# Output of a DFT surrogate for real and hypothetical materials

We ran ML-DFT-r2SCAN on a sillenite Bi₁₂SiO₂₀(310) slab and found that its E_vac − E_VBM is 5.32 eV.
We ran ML-DFT-r2SCAN on a MnLiP₂O₇(110) slab (P1̄) and found that its E_vac − E_VBM is 7.13 eV.
When a CdCl₆(010) slab (P1̄) is calculated with ML-r2SCAN+rVV10, the E_vac − E_VBM is 7.28 eV.
When a BaLiAs(101) slab (Pnma) is calculated with ML-DFT-r2SCAN, the E_vac − E_VBM is 2.50 eV.
When the (101) surface of Ca3CrO4 (P-42m) is calculated with ML-DFT-r2SCAN, the E_vac − E_VBM is 2.51 eV.
We ran ML-r2SCAN+rVV10 on a GaOI(010) slab (Pca2₁) and found that its E_vac − E_VBM is 6.12 eV.
We ran ML-r2SCAN+U+rVV10 on a Cu₃GaInO₆(112̄0) slab (R3m) and found that its E_vac − E_VBM is 5.76 eV.
We ran ML-r2SCAN+rVV10 on a CrSBr(001) slab (Pmmn) and found that its E_vac − E_VBM is 6.43 eV.
When the (3-1-21) surface of ScAl3Se6 (P-31c) is calculated with ML-r2SCAN+rVV10, the E_vac − E_VBM is 6.28 eV.
We ran ML-DFT-r2SCAN on a NbLaO₄(100) slab (P2₁) and found that its E_vac − E_VBM is 6.59 eV.
We ran ML-DFT-r2SCAN on an InZnAsTe(112̄0) slab (P3m1) and found that its E_vac − E_VBM is 5.26 eV.
We ran ML-DFT-r2SCAN on a Ca₅GeP₂(112̄0) slab (P3₁) and found that its E_vac − E_VBM is 2.40 eV.
When a NbGaO₄(100) slab (I4₁md) is calculated with ML-r2SCAN+U+rVV10, the E_vac − E_VBM is 7.97 eV.
When a Zn₂MgTe₃(100) slab (Cmc2₁) is calculated with ML-DFT-r2SCAN, the E_vac − E_VBM is 5.83 eV.
We ran ML-r2SCAN+rVV10 on a SnS(100) slab (Pnma) and found that its E_vac − E_VBM is 4.73 eV.
When an In₂CdS₄(312) slab (I4̄) is calculated with ML-DFT-r2SCAN, the E_vac − E_VBM is 6.27 eV.